Machine-learning estimates, not calculations

According to ML-predicted HSE06, Ti atom at an interstitial site [0] in HfO2 (polar orthorhombic) has a diffusion barrier of 2.18 eV.
According to ML-HSE06, the 1NN complex of F at a site normally held by C with substitutional Pd on the C site in 4H-SiC has a pair binding energy at total charge 0 of 1.9 eV.
At the surrogate HSE06 level, a nearest-neighbor pair of a Mn interstitial and Si replacing an As atom in zinc-blende GaAs [F-43m] (remark: shallow levels aren't counted) shows a E(0/-1) − E_VBM of 1.28 eV.
At the surrogate HSE06 level, interstitial Cu next to interstitial Mn in silicon shows a fixed-charge binding energy for Cu_i(0) + Mn_i(0) → Cu_i–Mn_i(0) of 0.87 eV.
At the ML-r2SCAN level, diffusing Mn interstitials in the +3 charge state in ZrO2 (tetragonal) shows a migration barrier of 2.07 eV.